glassy Hf0.81Ge0.19O1.8N0.14 was studied in ML-r2SCAN+rVV10 (remark: a learned potential made the glass), where its density equals 8.60 g/cm³.
Within ML-r2SCAN+rVV10 with HSE06 band edges, monolayer PtSe2 on Au(100) (remark: this method failed a lab check) is found to have an electron barrier of 0.86 eV.
Lu4Zr3Ge3C4 (C2/m) was studied in ML-DFT (r2SCAN), where its estimated band gap equals 0.00 eV.
CeIr4Al2 (Cmmm) was studied in ML-DFT (r2SCAN), where its estimated band gap equals 0.00 eV.
glassy PbO-SrO-Ga2O3 (23.2 mol% SrO and 10.5 mol% Ga2O3, balance PbO) was studied in ML-r2SCAN+rVV10 (remark: a learned potential made the glass), where its density equals 7.05 g/cm³.
Ba3CaAs2O9 (P-3m1) was studied in ML-DFT (r2SCAN), where its hole mass equals 2.38 m_e.
Co(IO3)2 (P21) was studied in ML-DFT (r2SCAN), where its mean electron mass equals 3.5 m_e.
Within ML-DFT (r2SCAN), a neutral Ta vacancy defect in TaNb2Te5 (C222_1) (Ta-rich conditions) is found to have a defect formation energy of 1.98 eV.